## IrTl2TaSe3S3 (#62), (121) surface plane, from the bulk band edges
ML-HSE06 results
IP: 5.5 eV

## crystalline Tc3Ta/amorphous Al2O3
ML-r²SCAN results
remark: a learned potential made the glass; this method failed a lab check
eWF: 4.4 eV

## InTm3S6 (#58), interstitial thulium, under the most favorable growth conditions for the defect
ML-r2SCAN with HSE06 band edges results
remark: further charges may be stable
formation energy with the Fermi level at midgap: 2.2 eV

## In15Y18Ca12O10 (#25)
ML-r2SCAN+rVV10 results
bulk elastic modulus: 65 GPa